| Crystal | Space group | Theory | Result |
|---|---|---|---|
| Al3Sn3AsO9 | Pmc21, No. 26 | ML-HSE06 hybrid DFT | electronic part of the relative permittivity (ε_el) 3.94 |
| C17H15BrO2S | P-1 | ML-HSE06, on the structure from r2SCANh | optical dielectric constant ε_∞ calculated with HSE06 2.96 |